LaCrSi3 (lanthanum chromium silicide) (P6_3/mmc, no. 194)
functional: ML-HSE06
predicted energy gap: 0.0 eV

Ca2TiVO6 (calcium titanium vanadium oxide) (P2_1/c, no. 14)
functional: ML-HSE06
predicted energy gap: 2.1 eV

KCaHg3F9 (potassium calcium mercury fluoride) (P-3, no. 147)
functional: ML-HSE06
predicted energy gap: 3.9 eV

Ga2Cd3Al4Si3As12 (P2_1, no. 4)
functional: ML-HSE06
predicted energy gap: 1.8 eV

Ag4Ga3La7Te16O (Imma, no. 74)
functional: ML-HSE06
predicted energy gap: 0.9 eV

Rb2BaCl4 (rubidium barium chloride) (I-42d, no. 122)
functional: ML-HSE06
predicted energy gap: 6.5 eV

Y4LaAs5 (I4/m)
functional: ML-HSE06
predicted energy gap: 0.0 eV

NiTa3F18 (nickel tantalum fluoride) (P-1, no. 2)
functional: ML-HSE06
predicted energy gap: 3.2 eV